ML estimates for known or invented materials.

Compound, Space group, Method, Result
monoclinic Ni2TiSi2O8, No. 14, ML-HSE06, electronic permittivity 3.56
orthorhombic Sr3InP3, No. 64, ML-r2SCAN and r2SCAN+rVV10, electronic permittivity 7.59
tetragonal ZnIn9CuW3O23, No. 131, ML-r2SCAN+U and HSE06, electronic permittivity 4.72
monoclinic LiZnInS3, No. 7, ML-r2SCAN, electronic permittivity 4.86
hexagonal RbNbSi3O9, No. 188, ML-HSE06, electronic permittivity 2.76
monoclinic Bi3AuO6, No. 10, ML-HSE06, electronic permittivity 6.07
tetragonal Cs2RbAuCl6, No. 139, ML-r2SCAN and r2SCAN+rVV10, electronic permittivity 3.27
orthorhombic Mg2Al2O5, No. 63, ML-r2SCANh, electronic permittivity 2.86
Rb2Al2O(PO4)2, P-1, ML-HSE06, electronic permittivity 2.24
tetragonal magnesium indium selenide, No. 82, ML-r2SCAN and r2SCAN+rVV10, electronic permittivity 5.94
orthorhombic RbSr4(BO3)3, No. 40, ML-HSE06, electronic permittivity 2.87
Cs3SnPS7, Cm, ML-HSE06, electronic permittivity 3.69
tetragonal strontium hydride fluoride, No. 129, ML-HSE06, electronic permittivity 2.78
hexagonal InGa2N3, No. 186, ML-r2SCAN, electronic permittivity by r2SCAN 6.44
K2Na3Al10Tl2Cu3S20, C2/m, ML-r2SCAN, electronic permittivity by r2SCAN 4.65
cubic BaCaGaNbO6, No. 216, ML-r2SCAN, electronic permittivity by r2SCAN 4.59